Compound	Functional	Remark	Result
GaP₁₋ₓSbₓ (x = 0.0625)/In₀.₁₈₇₅Al₀.₈₁₂₅As₀.₁₂₅P₀.₈₇₅ heterojunction, coherently strained to (001)-oriented AlP	ML-HSE06+SOC	this method failed a lab check	conduction band offset Ec(In₀.₁₈₇₅Al₀.₈₁₂₅As₀.₁₂₅P₀.₈₇₅) − Ec(GaP₀.₉₃₇₅Sb₀.₀₆₂₅) -0.46 eV
In0.625Ga0.375As/In0.5625Al0.0625Ga0.375As on In0.375Al0.625As(001)	ML-HSE06+SOC	this method failed a lab check	conduction band offset Ec(In₀.₅₆₂₅Al₀.₀₆₂₅Ga₀.₃₇₅As) − Ec(In₀.₆₂₅Ga₀.₃₇₅As) 0.10 eV
In₀.₈₇₅Ga₀.₁₂₅As₀.₈₁₂₅P₀.₁₈₇₅/AlₓGa₁₋ₓSb (x = 0.125) heterojunction, coherently strained to (001)-oriented InP	ML-HSE06+SOC	this method failed a lab check	conduction band offset Ec(Al₀.₁₂₅Ga₀.₈₇₅Sb) − Ec(In₀.₈₇₅Ga₀.₁₂₅As₀.₈₁₂₅P₀.₁₈₇₅) 0.95 eV
Hg0.1875Cd0.125Mg0.6875S/Si on InP(001)	ML-HSE06+SOC	this method failed a lab check	conduction band offset Ec(Si) − Ec(Hg₀.₁₈₇₅Cd₀.₁₂₅Mg₀.₆₈₇₅S) -0.46 eV
InₓGa₁₋ₓAs (x = 0.25)/In₀.₁₂₅Al₀.₁₈₇₅Ga₀.₆₈₇₅As heterojunction, coherently strained to (001)-oriented InP	ML-HSE06+SOC	this method failed a lab check	conduction band offset Ec(In₀.₁₂₅Al₀.₁₈₇₅Ga₀.₆₈₇₅As) − Ec(In₀.₂₅Ga₀.₇₅As) 0.25 eV
Hg0.5625Mg0.4375S/CdS0.875Se0.125 on InP(001)	ML-HSE06+SOC	this method failed a lab check	conduction band offset Ec(CdS₀.₈₇₅Se₀.₁₂₅) − Ec(Hg₀.₅₆₂₅Mg₀.₄₃₇₅S) 0.20 eV
AlP/Si₁₋ₓGeₓ (x = 0.21875) heterojunction, coherently strained to (001)-oriented Ge	ML-HSE06+SOC	this method failed a lab check	conduction band offset Ec(Si₀.₇₈₁₂₅Ge₀.₂₁₈₇₅) − Ec(AlP) -0.12 eV
AlₓGa₁₋ₓAs (x = 0.3125)/InₓAl₁₋ₓP (x = 0.0625) heterojunction, coherently strained to (001)-oriented GaAs	ML-HSE06+SOC	this method failed a lab check	conduction band offset Ec(In₀.₀₆₂₅Al₀.₉₃₇₅P) − Ec(Al₀.₃₁₂₅Ga₀.₆₈₇₅As) -0.51 eV
In₀.₈₇₅Ga₀.₁₂₅As₀.₅Sb₀.₅/In₀.₆₈₇₅Al₀.₃₁₂₅As₀.₅₆₂₅Sb₀.₄₃₇₅ heterojunction, coherently strained to (110)-oriented GaSb	ML-HSE06+SOC	this method failed a lab check	conduction band offset Ec(In₀.₆₈₇₅Al₀.₃₁₂₅As₀.₅₆₂₅Sb₀.₄₃₇₅) − Ec(In₀.₈₇₅Ga₀.₁₂₅As₀.₅Sb₀.₅) 0.26 eV
InₓAl₁₋ₓAs (x = 0.875)/GaAs₁₋ₓSbₓ (x = 0.3125) heterojunction, coherently strained to (001)-oriented GaAs	ML-HSE06+SOC	this method failed a lab check	conduction band offset Ec(GaAs₀.₆₈₇₅Sb₀.₃₁₂₅) − Ec(In₀.₈₇₅Al₀.₁₂₅As) 0.48 eV
Si₁₋ₓGeₓ (x = 0.25)/Al₀.₈₁₂₅Ga₀.₁₈₇₅As₀.₉₃₇₅P₀.₀₆₂₅ heterojunction, coherently strained to (110)-oriented GaAs	ML-HSE06+SOC	this method failed a lab check	conduction band offset Ec(Al₀.₈₁₂₅Ga₀.₁₈₇₅As₀.₉₃₇₅P₀.₀₆₂₅) − Ec(Si₀.₇₅Ge₀.₂₅) 0.40 eV
Si0.125Ge0.875/Si0.6875Ge0.3125 on Si(110)	ML-HSE06+SOC	this method failed a lab check	conduction band offset Ec(Si₀.₆₈₇₅Ge₀.₃₁₂₅) − Ec(Si₀.₁₂₅Ge₀.₈₇₅) -0.06 eV
GaSb/GaAs₁₋ₓPₓ (x = 0.125) heterojunction, coherently strained to (001)-oriented InP	ML-HSE06+SOC	this method failed a lab check	conduction band offset Ec(GaAs₀.₈₇₅P₀.₁₂₅) − Ec(GaSb) -0.58 eV
InₓGa₁₋ₓAs (x = 0.4375)/In₀.₂₅Ga₀.₇₅As₀.₇₅Sb₀.₂₅ heterojunction, coherently strained to (001)-oriented InP	ML-HSE06+SOC	this method failed a lab check	conduction band offset Ec(In₀.₂₅Ga₀.₇₅As₀.₇₅Sb₀.₂₅) − Ec(In₀.₄₃₇₅Ga₀.₅₆₂₅As) 0.14 eV
In₀.₅₆₂₅Ga₀.₄₃₇₅As₀.₈₇₅P₀.₁₂₅/Al₀.₄₃₇₅Ga₀.₅₆₂₅As₀.₇₅Sb₀.₂₅ heterojunction, coherently strained to (001)-oriented GaAs	ML-HSE06+SOC	this method failed a lab check	conduction band offset Ec(Al₀.₄₃₇₅Ga₀.₅₆₂₅As₀.₇₅Sb₀.₂₅) − Ec(In₀.₅₆₂₅Ga₀.₄₃₇₅As₀.₈₇₅P₀.₁₂₅) 0.70 eV
InₓGa₁₋ₓAs (x = 0.75)/In₀.₁₂₅Ga₀.₈₇₅As₀.₀₆₂₅Sb₀.₉₃₇₅ heterojunction, coherently strained to (001)-oriented Al₀.₉₃₇₅Ga₀.₀₆₂₅Sb	ML-HSE06+SOC	this method failed a lab check	conduction band offset Ec(In₀.₁₂₅Ga₀.₈₇₅As₀.₀₆₂₅Sb₀.₉₃₇₅) − Ec(In₀.₇₅Ga₀.₂₅As) 0.70 eV
Al0.1875Ga0.8125As/GaAs on GaP(110)	ML-HSE06+SOC	this method failed a lab check	conduction band offset Ec(GaAs) − Ec(Al₀.₁₈₇₅Ga₀.₈₁₂₅As) 0.01 eV
Al0.6875Ga0.3125P/In0.3125Ga0.6875P on GaP(110)	ML-HSE06+SOC	this method failed a lab check	conduction band offset Ec(In₀.₃₁₂₅Ga₀.₆₈₇₅P) − Ec(Al₀.₆₈₇₅Ga₀.₃₁₂₅P) 0.15 eV
Si0.09375Ge0.90625/GaAs on GaAs(001)	ML-HSE06+SOC	this method failed a lab check	conduction band offset Ec(GaAs) − Ec(Si₀.₀₉₃₇₅Ge₀.₉₀₆₂₅) -0.01 eV
GaN/CdSe₁₋ₓTeₓ (x = 0.1875) heterojunction, coherently strained to (110)-oriented GaSb	ML-HSE06+SOC	this method failed a lab check	conduction band offset Ec(CdSe₀.₈₁₂₅Te₀.₁₈₇₅) − Ec(GaN) 0.11 eV
In0.125Ga0.875As0.875P0.125/In0.125Al0.6875Ga0.1875P on InAs(001)	ML-HSE06+SOC	this method failed a lab check	conduction band offset Ec(In₀.₁₂₅Al₀.₆₈₇₅Ga₀.₁₈₇₅P) − Ec(In₀.₁₂₅Ga₀.₈₇₅As₀.₈₇₅P₀.₁₂₅) 0.36 eV
In₀.₉₃₇₅Al₀.₀₆₂₅As₀.₇₅Sb₀.₂₅/InAs₁₋ₓPₓ (x = 0.625) heterojunction, coherently strained to (001)-oriented GaSb	ML-HSE06+SOC	this method failed a lab check	conduction band offset Ec(InAs₀.₃₇₅P₀.₆₂₅) − Ec(In₀.₉₃₇₅Al₀.₀₆₂₅As₀.₇₅Sb₀.₂₅) 0.15 eV
CdₓMg₁₋ₓSe (x = 0.125)/InₓAl₁₋ₓSb (x = 0.3125) heterojunction, coherently strained to (001)-oriented GaSb	ML-HSE06+SOC	this method failed a lab check	conduction band offset Ec(In₀.₃₁₂₅Al₀.₆₈₇₅Sb) − Ec(Cd₀.₁₂₅Mg₀.₈₇₅Se) 0.40 eV
Al0.125Ga0.875P/GaP on GaP(001)	ML-HSE06+SOC	this method failed a lab check	conduction band offset Ec(GaP) − Ec(Al₀.₁₂₅Ga₀.₈₇₅P) 0.06 eV